Estimates for ideal, clean interfaces

ML-estimated r2SCAN+rVV10 predicts that the F-43m ScPtSb (100)/Fm-3m NaCl (100) interface has a work of separation of 0.4 J/m².
ML-estimated r2SCAN+rVV10 gives the I4/mcm Zr<sub>2</sub>Ni (110)/Cmcm HfGe<sub>2</sub> (010) interface a work of separation of 3.8 J/m².
ML-estimated r2SCAN+rVV10 gives R-3m MoB2(10-14) on Cmcm HfTe5(010) a work of separation of 0.9 J/m².
ML-estimated r2SCAN+rVV10 gives the Cmcm Pd<sub>3</sub>Te<sub>2</sub> (010)/P-4m2 AlInAs<sub>2</sub> (100) [zincblende (110)] interface (remark: this method failed a lab check: work of separation) a work of separation of 1.1 J/m².